Estimated by a model fitted to DFT

formula  symmetry  case  functional  remark  result
crystalline InGaZnO4, with Ga and Zn ordered in rows  -  P substituting for O paired with a Co atom at an interstitial site  ML-HSE06  -  binding energy of the complex formed via P_O(0) + Co_i(+1) → P_O–Co_i(+1) 1.06 eV
alpha-Al2O3  -  Cl substituting for O directly beside S at a site normally held by O  ML-predicted HSE06  shallow levels aren't counted  thermodynamic charge transition level (+1/-1) from the valence band 7.65 eV
HfZrO4  Pc  Ge-on-Zr substitution paired with substitutional La on the Zr site at nearest-neighbour distance, an ordered alloy  ML-HSE06  -  binding energy (positive if they attract) (Ge_Zr(0) + La_Zr(0) → Ge_Zr–La_Zr(0)) 0.67 eV
rock-salt MgO  -  C on the Mg site paired with interstitial H  ML-HSE06  -  binding energy (positive if they attract) (C_Mg(0) + H_i(+1) → C_Mg–H_i(+1)) 3.59 eV
α-quartz SiO2  -  nearest-neighbor pair of interstitial Li and a Sr atom occupying a Si site  surrogate HSE06  shallow levels aren't counted  0/-1 charge-state transition energy above the VBM 2.31 eV
ZnTe  F-43m  interstitial P diffusion, zinc-blende, charge 0  ML-r2SCAN  -  rate-limiting migration barrier 0.5 eV
bixbyite In2O3  Ia-3  interstitial H next to interstitial vanadium (V, which isn't a vacancy)  estimated HSE06  -  E_bind (energy released on pairing) for neutral defects 0.01 eV
β-Si3N4  -  one Ca atom in place of a host Si atom adjacent to one H atom in an interstitial position  estimated HSE06  shallow levels aren't counted  transition level above valence band (+1/0) 0.65 eV